Crystal & Theory & Remark & Valence band step from the substrate to the film [eV] \\
\hline
Cu$_{2}$ZnSiS$_{4}$ (010) [Pmn2$_{1}$]/YOF (0001) [R$\bar{3}$m] heterojunction & ML-r²SCAN+rVV10 with HSE06 band edges & - & 2.04 \\
BeTe (110) [F$\bar{4}$3m]/BiOBr (001) [P4/nmm] heterojunction & ML-r²SCAN+rVV10 with HSE06 band edges & - & 2.37 \\
B (01$\bar{1}$2) [R$\bar{3}$m]/Se (10$\bar{1}$0) [P3$_{1}$21] heterojunction & ML-r²SCAN+rVV10 with HSE06 band edges & - & -0.14 \\
NdOBr (001) [P4/nmm]/Y$_{2}$Ti$_{2}$O$_{7}$ (110) [Fd$\bar{3}$m] heterojunction & ML-r²SCAN+rVV10 with HSE06 band edges & 4f levels left out & -0.82 \\
YPtSb (100) [F$\bar{4}$3m]/SiGe (110) [F$\bar{4}$3m] heterojunction, fit 2 & ML-r²SCAN+rVV10 with HSE06 band edges & - & 0.38 \\
Immm K2PtS2(011) on Pm-3m CaSnO3(100) & ML-r²SCAN+rVV10 with HSE06 band edges & - & 1.75 \\
MnSe (100) [Fm$\bar{3}$m]/SrWO$_{4}$ (112) [I4$_{1}$/a] heterojunction, fit 2 & ML-r²SCAN+rVV10 with HSE06 band edges & - & 3.94 \\
F-43m AlSb(110) on Fm-3m Rb2SnCl6(110) & ML-r²SCAN+rVV10 with HSE06 band edges & - & 3.14 \\
Fm-3m LiBr(100) on Pn-3m Ag2O(100) & ML-r²SCAN+rVV10 with HSE06 band edges & - & -1.34 \\
Pm-3m LaAlO3(110) on P-3m1 Mg3Nb6O11(01-12) & ML-r²SCAN+rVV10 with HSE06 band edges & - & -3.76 \\
Pm-3m RbCaF3(110) on R-3m CaGa2As2(10-14), fit 2 & ML-r²SCAN+rVV10 with HSE06 band edges & - & -7.09 \\
BeTe (110) [F$\bar{4}$3m]/Ba$_{2}$ZnAs$_{2}$ (010) [Ibam] heterojunction & ML-r²SCAN+rVV10 with HSE06 band edges & - & -1.35 \\
I-42d CdSnP2(101) on R-3m B(11-20) & ML-r²SCAN+rVV10 with HSE06 band edges & - & -0.77 \\
Ca$_{2}$Ge (011) [Pnma]/ZnSnAs$_{2}$ (110) [I$\bar{4}$2d] heterojunction, fit 2 & ML-r²SCAN+rVV10 with HSE06 band edges & - & 0.44 \\
SrTiO$_{3}$ (110) [Pm$\bar{3}$m]/SnO$_{2}$ (100) [P4$_{2}$/mnm] heterojunction & ML-r²SCAN+rVV10 with HSE06 band edges & - & 0.64 \\
YNbO$_{4}$ (010) [C2/c]/Na$_{2}$O (110) [Fm$\bar{3}$m] heterojunction & ML-r²SCAN+rVV10 with HSE06 band edges & - & -1.27 \\
ZnCN$_{2}$ (100) [I$\bar{4}$2d]/Ba$_{3}$MgNb$_{2}$O$_{9}$ (01$\bar{1}$1) [P$\bar{3}$m1] heterojunction & ML-r²SCAN+rVV10 with HSE06 band edges & - & 0.79 \\
Cu$_{2}$MgSiS$_{4}$ (010) [Pmn2$_{1}$]/ZnIn$_{2}$Se$_{4}$ (100) [I$\bar{4}$] heterojunction & ML-r²SCAN+rVV10 with HSE06 band edges & - & 0.86 \\
Ba$_{4}$Ta$_{2}$O$_{9}$ (0001) [P6$_{3}$/m]/LaAsTe (101) [Pnma] heterojunction & ML-r²SCAN+rVV10 with HSE06 band edges & - & -2.88 \\
Ca$_{2}$ZnN$_{2}$ (001) [I4/mmm]/InGaAs$_{2}$ (001) [P$\bar{4}$m2] [zincblende (100)] heterojunction & ML-r²SCAN+rVV10 with HSE06 band edges & - & -0.31 \\
R-3m SnSb2Te4(0001) on I-42d CuGaS2(110), fit 2 & ML-r²SCAN+rVV10 with HSE06 band edges & - & 0.63 \\
Cs$_{2}$GeF$_{6}$ (111) [Fm$\bar{3}$m]/YVO$_{4}$ (100) [I4$_{1}$/amd] heterojunction & ML-r²SCAN+rVV10 with HSE06 band edges & - & -2.34 \\
Ca$_{2}$V$_{2}$O$_{7}$ (100) [P$\bar{1}$]/TbN (100) [Fm$\bar{3}$m] heterojunction & ML-r²SCAN+rVV10 with HSE06 band edges & 4f levels left out & -3.72 \\
BP (111)B [F$\bar{4}$3m]/BaTiO$_{3}$ (110) [P4mm] heterojunction & ML-r²SCAN+rVV10 with HSE06 band edges & - & 2.84 \\